Neural-network predictions for materials that may not exist:

Na1 P1 Zn1 [#129] was studied in ML-r²SCAN (remark: without LO-TO splitting), where its top optical phonon equals 299 cm⁻¹.
Within ML-r2SCANh, Cd2TeO [Pna21] (remark: without LO-TO splitting) is found to have a top optical phonon of 437 cm⁻¹.
La1 O4 Rb1 Zr1 [#113] was studied in ML-r²SCAN (remark: without LO-TO splitting), where its top optical phonon equals 718 cm⁻¹.
Within ML-r2SCAN+rVV10, H12Ru3C8N2O [#18] (remark: without LO-TO splitting) is found to have a top optical phonon of 3493 cm⁻¹.
Within ML-HSEsol, AgEr2AsSe2 [I-4m2] (remark: without LO-TO splitting) is found to have a top optical phonon of 200 cm⁻¹.
Mg2Ga2Ge3RuN8 [P21/c] was studied in ML-r²SCAN (remark: without LO-TO splitting), where its top optical phonon equals 810 cm⁻¹.
Within ML-r2SCAN+U, Na3Fe3(PO4)4 [C2/c] (remark: without LO-TO splitting) is found to have a top optical phonon of 1185 cm⁻¹.
Within ML-PBEsol+U, O7 P2 Rb4 [#194] (remark: without LO-TO splitting) is found to have a top optical phonon of 1143 cm⁻¹.